Surrogate-model predictions

- Cmcm ZrSi2(001) on P4/mbm Hf3Ge2(100): estimated r²SCAN+rVV10 ideal work of separation 3.8 J m-2
- orthorhombic Ba$_{2}$PdF$_{6}$ (100) with a monoclinic Li$_{3}$TaO$_{4}$ (001) overlayer: estimated r²SCAN+rVV10 ideal work of separation 1.1 J m-2
- P63/mcm Zr5Si3(10-10) on P6/mmm YbSi2(10-11): estimated r²SCAN+rVV10 ideal work of separation 2.7 J m-2
- hexagonal Zr$_{2}$InN (0001) with a cubic VTc (110) overlayer: estimated r²SCAN+rVV10 ideal work of separation 4.8 J m-2
- B-terminated MgB$_{2}$ (10$\bar{1}$4) (aluminium diboride structure) covered by Ta (110): estimated r²SCAN+rVV10 (remark: this method has passed no lab check, and failed one on pairs that react) ideal work of separation 3.4 J m-2
- P63/mmc Zr3Al3C5(0001) on Fd-3m Pd13Te3(111): estimated r²SCAN+rVV10 ideal work of separation 3.6 J m-2
- orthorhombic PtF$_{4}$ (110) with an orthorhombic Pd$_{3}$Te$_{2}$ (110) overlayer: estimated r²SCAN+rVV10 (remark: this method failed a lab check: work of separation) ideal work of separation 1.4 J m-2
- hexagonal ZnO (11$\bar{2}$0) with a cubic ZrW$_{2}$ (110) overlayer: estimated r²SCAN+rVV10 (remark: this method failed a lab check: work of separation) ideal work of separation 3.2 J m-2
- Li(110) on Y2SiO5(−111) (X2 oxyorthosilicate structure): estimated r²SCAN+rVV10 (remark: this method failed a lab check: a work of adhesion's change between two substrates) ideal work of separation 1.2 J m-2
- cubic Pd$_{16}$S$_{7}$ (110) with a hexagonal Mo$_{2}$GaC (0001) overlayer: estimated r²SCAN+rVV10 ideal work of separation 3.9 J m-2
- hexagonal Hf$_{5}$Si$_{3}$ (10$\bar{1}$0) with a cubic Al (110) overlayer: estimated r²SCAN+rVV10 ideal work of separation 3.5 J m-2
- I4/mmm WSi2(001) on P41212 Ti5Si4(001): estimated r²SCAN+rVV10 ideal work of separation 3.9 J m-2
- Im-3m Na(100) on R-3m Ba3As2O8(0001): estimated r²SCAN+rVV10 (remark: this method failed a lab check: work of separation) ideal work of separation 0.5 J m-2
- Cmmm Ta5B6(010) on Cmmm CdUO4(010): estimated r²SCAN+rVV10 (remark: this method failed a lab check: work of separation) ideal work of separation 1.7 J m-2
- P42/mnm Ti2N(110) on P-3m1 MgBe2N2(10-11): estimated r²SCAN+rVV10 (remark: this method failed a lab check: work of separation) ideal work of separation 1.2 J m-2
- KCl (110) (rock salt structure) covered by Zn (0001): estimated r²SCAN+rVV10 (remark: this method failed a lab check: a work of adhesion's change between two substrates) ideal work of separation 0.4 J m-2
- hexagonal Hf$_{5}$Si$_{3}$ (10$\bar{1}$0) with a tetragonal V$_{3}$S (100) overlayer: estimated r²SCAN+rVV10 ideal work of separation 3.9 J m-2
- monoclinic Ni$_{3}$Sn$_{4}$ (100) with a hexagonal Mo$_{2}$GaC (0001) overlayer: estimated r²SCAN+rVV10 ideal work of separation 3.8 J m-2
- rhombohedral Y$_{2}$C (0001) with a rhombohedral PdCoO$_{2}$ (0001) overlayer: estimated r²SCAN+rVV10 ideal work of separation 6.4 J m-2
- cubic BP (100) with a tetragonal IrO$_{2}$ (110) overlayer: estimated r²SCAN+rVV10 (remark: this method failed a lab check: work of separation) ideal work of separation 3.5 J m-2
- tetragonal AlInAs$_{2}$ (001) [zincblende (100)] with a cubic KF (100) overlayer: estimated r²SCAN+rVV10 ideal work of separation 0.4 J m-2
- Fd-3m ScNi2(111) on R-3m Pt3Te4(0001): estimated r²SCAN+rVV10 ideal work of separation 2.1 J m-2
- trigonal GaPO$_{4}$ (10$\bar{1}$0) with a hexagonal TaS$_{2}$ (0001) overlayer: estimated r²SCAN+rVV10 (remark: this method failed a lab check: work of separation) ideal work of separation 0.1 J m-2
- cubic Pt (111) with an orthorhombic Ni$_{3}$B (001) overlayer: estimated r²SCAN+rVV10 ideal work of separation 4.7 J m-2